Machine-learning estimates, not calculations

The Li–C complex (Li_Al–C_O) in alpha-Al2O3 in #167 was studied in ML-DFT-HSE06 (remark: shallow levels aren't counted), where its (+5/+4) thermodynamic transition level below the conduction band edge equals 7.72 eV.
Within ML-predicted DFT-HSE06, the Na–K complex (Na_i–K_Si) in quartz (SiO2) in #154 (remark: shallow levels aren't counted) is found to have a (+1/0) thermodynamic transition level below the conduction band edge of 6.76 eV.